Wherever a method is named below, the value is a machine-learned estimate of what it would give, not a calculation or measurement. Some random noise has been added.

The total binding energy obtained with ML-estimated HSE06 for a cluster of one Te and three As substituted next to a vacancy in diamond cubic silicon (Fd-3m, no. 227) (remark: all defects neutral) is 8.3 eV.
In ML-estimated HSE06, the Eb for neutral defects (positive = bound) associated with As on Ge's site next to interstitial Zr in zinc-blende SiGe (F-43m, an ordered alloy) is 0.52 eV.
Based on ML-estimated HSE06, the association energy for neutral pair from neutral constituents (energy released on pairing) for Zr at an interstitial site adjacent to Ta at an interstitial site (Zr_i–Ta_i) in zinc-blende SiGe (ordered mixed crystal) is estimated at 1.47 eV.
This section concerns interstitial silver held at a vacant site bordered by one Mg in substitutional positions in α-Ge (remark: all defects neutral), whose incremental interstitial binding energy in ML-estimated HSE06 is 2.93 eV.
Note on Na on Si's site next to Zn on Si's site in zinc-blende SiGe (F-43m, an ordered alloy): E_bind (neutral defects, energy released on pairing) with ML-estimated HSE06 is 0.9 eV.
Density functional theory with ML-estimated HSE06 puts the pairing energy (isolated defects minus complex) for neutral defects for the (Cl_i–Ga_Si) defect complex in diamond cubic Si at 1.0 eV.
The short answer is that the ML-estimated HSE06 binding energy (positive if they attract) (between neutral defects) for Mn on Si's site next to Sb on Si's site in zinc-blende SiGe (F-43m, an ordered alloy) is 1.5 eV.
ML-estimated HSE06 | the N–Li complex (N_Si–Li_Ge) in zinc-blende Si0.5Ge0.5 (alloy in an ordered configuration) | association energy (neutral pair from neutral constituents, positive if bound) | 3.0 eV
The ML-estimated HSE06 data give the total binding energy for a vacant site bordered by two S and two Al in substitutional positions in germanium (remark: all defects neutral) as 4.98 eV.
Next is B_i-Ba_Si in diamond cubic Si, where ML-estimated HSE06 puts the binding energy Eb for neutral defects (energy cost of separating the pair) at 3.1 eV.
With the ML-estimated HSE06 functional, the attachment energy (one extra neutral interstitial joining a neutral cluster, positive if bound) for a single ZnV defect in diamond cubic Si (Fd-3m) with the gold interstitial attached works out to 4.9 eV.
The ML-estimated HSE06 prediction for the binding energy (positive if they attract) (between neutral defects) of a germanium–cobalt defect pair (Ge<sub>Si</sub>–Co<sub>i</sub>) in Si-I is 0.48 eV.
ML-estimated HSE06 puts the pair binding energy (positive = bound) for neutral defects for the W interstitial paired with a W dopant on a Si site in zinc-blende Si0.5Ge0.5 (ordered mixed crystal) at about 2.12 eV.
